Estimates, from a fitted model

Columns: ML-estimated elastic constant C11 [GPa]; ML-estimated highest phonon frequency [cm⁻¹]
TbZnNi4 200 301
LaAlSe3 90 355
CaSi12Ru4 270 470
La0.1Y0.9 (space group P6_3/mmc, no. 194) 69 153
Fe0.6Ni3.4 250 303
barium bromide chloride (space group P4/nmm, no. 129) 54 179
NbCo 320 285
MoNbSi (space group Im-3m, no. 229) 390 444